Surrogate-model predictions

| compound | theory | remark | result |
|---|---|---|---|
| Ti(0001)/MnP-structured NiGe(111) stack | estimated r2SCAN+rVV10 | this method has passed no lab check, and failed one on pairs that react | separation work 4.2 J m-2 |
| Cu6Sn5(001)/Sn(101) | estimated r2SCAN+rVV10 | - | ideal work of separation (W_sep) 1.57 J m-2 |
| CuAl(001)/V3Ge(110) | estimated r2SCAN+rVV10 | - | ideal work of separation (W_sep) 4.33 J m-2 |
| ZrRu(110)/Ta3N5(001) | estimated r2SCAN+rVV10 | this method failed a lab check: work of separation | ideal work of separation (W_sep) 3.22 J m-2 |
| Hf2Si(001)/CoSi2(111) | estimated r2SCAN+rVV10 | - | ideal work of separation (W_sep) 4.15 J m-2 |
| TbHg(110)/TiSi(001) | estimated r2SCAN+rVV10 | - | ideal work of separation (W_sep) 2.3 J m-2 |
| Pd(110)/Ni(100) | estimated r2SCAN+rVV10 | - | ideal work of separation (W_sep) 3.66 J m-2 |
| NiAl(110)/molybdenum disilicide-structured WSi2(101) stack | estimated r2SCAN+rVV10 | this method has passed no lab check, and failed one on pairs that react | separation work 3.52 J m-2 |
| P3221 SiO2(10-10) on P63/mmc BaNiO3(10-10) | estimated r2SCAN+rVV10 | - | ideal work of separation (W_sep) 2.38 J m-2 |
| Pm-3n Mo3Ge(100) on R-3m B(01-12) | estimated r2SCAN+rVV10 | this method failed a lab check: work of separation | ideal work of separation (W_sep) 4.82 J m-2 |
| CoSn(10-10)/MgAg(111) | estimated r2SCAN+rVV10 | - | ideal work of separation (W_sep) 2.58 J m-2 |
| CuTe(001)/AlP(111)A | estimated r2SCAN+rVV10 | this method failed a lab check: work of separation | ideal work of separation (W_sep) 0.36 J m-2 |
| V(100)/ScB12(110) | estimated r2SCAN+rVV10 | - | ideal work of separation (W_sep) 6.35 J m-2 |
| Fd-3m LaRu2(110) on Fd-3m Ti2C(110) | estimated r2SCAN+rVV10 | - | ideal work of separation (W_sep) 4.33 J m-2 |
| ZrRu(110)/Th2N2Te(103) | estimated r2SCAN+rVV10 | this method failed a lab check: work of separation | ideal work of separation (W_sep) 2.14 J m-2 |
| LaCu2(0001)/BiI3(01-12) | estimated r2SCAN+rVV10 | this method failed a lab check: work of separation | ideal work of separation (W_sep) 2.02 J m-2 |
| W(110)/rutile-structured RuO2(101) stack | estimated r2SCAN+rVV10 | this method has passed no lab check, and failed one on pairs that react | separation work 4.68 J m-2 |
| Ru(0001)/SmRh(111) | estimated r2SCAN+rVV10 | - | ideal work of separation (W_sep) 3.67 J m-2 |
| I4/mmm Ba2SnO4(001) on I4/mmm Ca4Sb2O(001) | estimated r2SCAN+rVV10 | - | ideal work of separation (W_sep) 0.55 J m-2 |
| Ba2Nb5O9(001)/NaBr(100) | estimated r2SCAN+rVV10 | this method failed a lab check: work of separation | ideal work of separation (W_sep) 0.95 J m-2 |
| Pm-3m TiRu(111) on P6/mmm TaB2(10-11) | estimated r2SCAN+rVV10 | - | ideal work of separation (W_sep) 3.84 J m-2 |
| Pd3Te2(010)/Bi2Te3(0001) | estimated r2SCAN+rVV10 | this method failed a lab check: work of separation | ideal work of separation (W_sep) 0.76 J m-2 |
| TaNi2(112)/YbHg(100) | estimated r2SCAN+rVV10 | - | ideal work of separation (W_sep) 2.91 J m-2 |
| Gd3NbO7(100)/YF3(010) | estimated r2SCAN+rVV10 | - | ideal work of separation (W_sep) 1.38 J m-2 |
| Ta5Si3(110)/Ta2Ni(110) | estimated r2SCAN+rVV10 | - | ideal work of separation (W_sep) 5.05 J m-2 |
| I4/mcm Fe2B(101) on Pnma NiGe(001) | estimated r2SCAN+rVV10 | - | ideal work of separation (W_sep) 3.29 J m-2 |
| SrSn(010)/K2PtCl6(110) | estimated r2SCAN+rVV10 | this method failed a lab check: work of separation | ideal work of separation (W_sep) 1.5 J m-2 |
| Mo2N(001)/ZnF2(100) | estimated r2SCAN+rVV10 | this method failed a lab check: work of separation | ideal work of separation (W_sep) 1.55 J m-2 |
| Sr(0001)/CaI2(0001) | estimated r2SCAN+rVV10 | this method failed a lab check: work of separation | ideal work of separation (W_sep) 0.26 J m-2 |
| Cr3C(010)/Nb2C(100) | estimated r2SCAN+rVV10 | - | ideal work of separation (W_sep) 4.75 J m-2 |
| CuAu(001)/BaAg5(11-21) | estimated r2SCAN+rVV10 | - | ideal work of separation (W_sep) 2.35 J m-2 |
| P-3m1 PtSe2(0001) on Pnnm Pd2B(010) | estimated r2SCAN+rVV10 | - | ideal work of separation (W_sep) 1.17 J m-2 |